ML estimates for possibly hypothetical materials.

[ML-r2SCAN] ZrFeSb (zirconium iron antimonide) (P-62m): resistivity ρ at 300 K = 125 μΩ·cm
[ML-PBEsol] FrK8Br (francium potassium bromide) (R3m): resistivity ρ at 300 K = 9.3 μΩ·cm
[ML-r2SCAN] Ba-Au-Al compound BaAu2Al2 (P4/nmm): resistivity ρ at 300 K = 43.2 μΩ·cm
[ML-r2SCAN] Tl-Sn-Bi-Pb compound Tl6SnBi2Pb (P-6m2): resistivity ρ at 300 K = 82 μΩ·cm
[ML-r2SCAN] La8Ga2AgGe6Pt3 (P1): resistivity ρ at 300 K = 181 μΩ·cm
[ML-r2SCAN] Y-Zn-In compound Y3Zn2In4 (C2/m): resistivity ρ at 300 K = 33.5 μΩ·cm
[ML-r2SCAN] La5Ti2Be3Co2Si6Ru6 (P4/mmm): resistivity ρ at 300 K = 43.5 μΩ·cm
[ML-PBEsol] YTc2 (P63/mmc): resistivity ρ at 300 K = 75 μΩ·cm
[ML-PBEsol + SOC] Y4AsTe3 (Cmmm): resistivity ρ at 300 K = 37.3 μΩ·cm
[ML-PBEsol] MgPt5Ge (P4/mbm): resistivity ρ at 300 K = 18.6 μΩ·cm
[ML-PBEsol] Cr2MnSnN (chromium manganese tin nitride) (P4/mmm): resistivity ρ at 300 K = 57 μΩ·cm
[ML-r2SCAN] Ho-Rh-Cu compound Ho2RhCu (C2/m): resistivity ρ at 300 K = 31.3 μΩ·cm
[ML-r2SCAN] ScNbAl2Ga4B4 (Pm): resistivity ρ at 300 K = 19.3 μΩ·cm
[ML-PBEsol] Cr-Co-Rh compound Cr2CoRh (Pmmm): resistivity ρ at 300 K = 27.7 μΩ·cm
[ML-r2SCAN] Li-Ga compound LiGa3 (R32): resistivity ρ at 300 K = 33.1 μΩ·cm
[ML-PBEsol + SOC] SnTa3S6 (tin tantalum sulfide) (P6_3/mcm): resistivity ρ at 300 K = 59 μΩ·cm
[ML-r2SCAN] Tm8Ti4Si3NiRu2 (P63/mmc): resistivity ρ at 300 K = 180 μΩ·cm
[ML-r2SCAN] Li2HoRbBi (P4/nmm): resistivity ρ at 300 K = 45.1 μΩ·cm
[ML-r2SCAN] Zr3TaMn3VW24 (P2_1/m): resistivity ρ at 300 K = 19.3 μΩ·cm
[ML-PBEsol + SOC] Bi2GeTe (R-3m): resistivity ρ at 300 K = 36.9 μΩ·cm
[ML-r2SCAN] SiTi3N2 (Amm2): resistivity ρ at 300 K = 41.6 μΩ·cm
[ML-r2SCAN] Ti3InC4 (titanium indium carbide) (Pm-3m): resistivity ρ at 300 K = 20.4 μΩ·cm
[ML-r2SCAN] BaNiGe3 (barium nickel germanide) (I4mm): resistivity ρ at 300 K = 22.3 μΩ·cm
[ML-r2SCAN] Sr3Mg5In3Ge4Ir4 (P4/mmm): resistivity ρ at 300 K = 38.1 μΩ·cm
[ML-r2SCAN] BaTiCuAs2 (I-4m2): resistivity ρ at 300 K = 94 μΩ·cm
[ML-r2SCAN] Co-Ni-Pt compound Co3NiPt5 (Imm2): resistivity ρ at 300 K = 7.3 μΩ·cm
[ML-PBEsol + SOC] Pb6Te5 (C2/m): resistivity ρ at 300 K = 88 μΩ·cm
[ML-r2SCAN] Sr3SnN (Pm-3m): resistivity ρ at 300 K = 73 μΩ·cm
[ML-r2SCAN] Cu7Ni2Te12 (P-31m): resistivity ρ at 300 K = 72 μΩ·cm
[ML-r2SCAN] Nd-Ni-In compound NdNi2In (P6_3/mmc): resistivity ρ at 300 K = 26.2 μΩ·cm
[ML-r2SCAN] Ti2Li (I4/mmm): resistivity ρ at 300 K = 54 μΩ·cm
[ML-r2SCAN] Ti-V compound Ti4V9 (P-42_1m): resistivity ρ at 300 K = 276 μΩ·cm